According to ML-HSE06 + SOC, the junction between InAs0.875Sb0.125 and In0.5Al0.0625Ga0.4375As grown on GaSb(001) has a predicted second layer's gap of 0.342 eV.

At the ML-HSE06 + SOC level, Al0.25Ga0.75As/GaAs0.5625P0.4375 on InP(110) shows a predicted second layer's gap of 0.69 eV.

At the ML-HSE06 + SOC level, the junction between ZnTe and CdS0.375Se0.375Te0.25 grown on ZnTe(001) shows a predicted second layer's gap of 1.29 eV.

According to ML-HSE06 + SOC, the junction between In0.625Ga0.375As and AlAs grown on InP(001) has a predicted second layer's gap of 1.66 eV.

At the ML-HSE06 + SOC level, the junction between In0.1875Al0.8125P0.9375Sb0.0625 and In0.1875Al0.6875Ga0.125As grown on GaSb(110) shows a predicted second layer's gap of 0.81 eV.

At the ML-HSE06 + SOC level, Zn0.125Cd0.1875Mg0.6875S/Hg0.0625Mg0.9375S on InP(001) shows a predicted second layer's gap of 3.47 eV.

According to ML-HSE06 + SOC, the junction between InP and Cd0.4375Mg0.5625S grown on InP(110) has a predicted second layer's gap of 2.95 eV.

According to ML-HSE06 + SOC, the junction between AlAs0.1875Sb0.8125 and ZnS0.0625Te0.9375 grown on InAs(001) has a predicted second layer's gap of 1.83 eV.

At the ML-HSE06 + SOC level, the junction between GaAs0.5Sb0.5 and GaAs0.8125P0.1875 grown on In0.25Al0.75As(001) shows a predicted second layer's gap of 1.10 eV.

At the ML-HSE06 + SOC level, the junction between In0.9375Ga0.0625As0.625P0.375 and GaP0.3125Sb0.6875 grown on InP(001) shows a predicted second layer's gap of 0.88 eV.

According to ML-HSE06 + SOC, In0.75Ga0.25As/MgS on InP(001) has a predicted second layer's gap of 4.11 eV.

According to ML-HSE06 + SOC, GaAs0.9375Sb0.0625/Al0.25Ga0.75As on GaAs(001) has a predicted second layer's gap of 1.61 eV.

At the ML-HSE06 + SOC level, the junction between In0.9375Al0.0625P and In0.9375Ga0.0625P grown on In0.75Al0.25As(001) shows a predicted second layer's gap of 1.18 eV.

According to ML-HSE06 + SOC, the junction between In0.5Ga0.5P and In0.1875Al0.75Ga0.0625As0.9375Sb0.0625 grown on In0.3125Ga0.6875P(110) has a predicted second layer's gap of 1.30 eV.

According to ML-HSE06 + SOC, the junction between In0.125Al0.1875Ga0.6875Sb and AlAs0.625Sb0.375 grown on InAs(001) has a predicted second layer's gap of 1.25 eV.

According to ML-HSE06 + SOC, the junction between Si0.59375Ge0.40625 and Si0.1875Ge0.8125 grown on Si0.8125Ge0.1875(001) has a predicted second layer's gap of 0.65 eV.

At the ML-HSE06 + SOC level, the junction between InP0.5Sb0.5 and AlAs grown on GaSb(001) shows a predicted second layer's gap of 1.04 eV.

At the ML-HSE06 + SOC level, the junction between Al0.25Ga0.75As0.875P0.125 and In0.375Ga0.625P grown on GaAs(001) shows a predicted second layer's gap of 1.96 eV.

At the ML-HSE06 + SOC level, In0.6875Al0.1875Ga0.125As/Al0.8125Ga0.1875As0.25Sb0.75 on InP(001) shows a predicted second layer's gap of 1.24 eV.

At the ML-HSE06 + SOC level, InP/In0.125Ga0.875As0.125Sb0.875 on InP(001) shows a predicted second layer's gap of 0.502 eV.

At the ML-HSE06 + SOC level, the junction between Si0.375Ge0.625 and Si0.75Ge0.25 grown on Si0.6875Ge0.3125(001) shows a predicted second layer's gap of 1.00 eV.

At the ML-HSE06 + SOC level, the junction between Al0.625Ga0.375As and Al0.4375Ga0.5625As grown on GaAs(001) shows a predicted second layer's gap of 1.91 eV.

According to ML-HSE06 + SOC, the junction between ZnTe and Zn0.75Cd0.25Te grown on InP(001) has a predicted second layer's gap of 1.66 eV.

At the ML-HSE06 + SOC level, the junction between In0.625Al0.375As and Al0.75Ga0.25As0.0625Sb0.9375 grown on In0.1875Ga0.8125Sb(001) shows a predicted second layer's gap of 1.32 eV.

According to ML-HSE06 + SOC, the junction between In0.125Ga0.875As0.125Sb0.875 and InP grown on AlSb(001) has a predicted second layer's gap of 0.72 eV.

According to ML-HSE06 + SOC, Al0.5Ga0.5Sb/In0.625Al0.375As0.75P0.25 on InP(001) has a predicted second layer's gap of 1.36 eV.

At the ML-HSE06 + SOC level, the junction between InAs and In0.875Ga0.125As0.125P0.875 grown on InP(001) shows a predicted second layer's gap of 1.24 eV.

According to ML-HSE06 + SOC, the junction between In0.4375Ga0.5625As and AlAs0.4375Sb0.5625 grown on GaAs(001) has a predicted second layer's gap of 1.06 eV.

At the ML-HSE06 + SOC level, Si0.96875Sn0.03125/Si0.875Ge0.125 on Si0.5Ge0.5(001) shows a predicted second layer's gap of 0.83 eV.

According to ML-HSE06 + SOC, the junction between AlP and In0.4375Al0.0625Ga0.5As grown on InP(001) has a predicted second layer's gap of 0.76 eV.

At the ML-HSE06 + SOC level, In0.8125Al0.1875As0.4375Sb0.5625/In0.6875Ga0.3125Sb on In0.625Al0.375Sb(001) shows a predicted second layer's gap of 0.108 eV.

According to ML-HSE06 + SOC, the junction between Hg0.5Mg0.5S0.5Te0.5 and In0.5625Al0.4375Sb grown on InSb(001) has a predicted second layer's gap of 0.614 eV.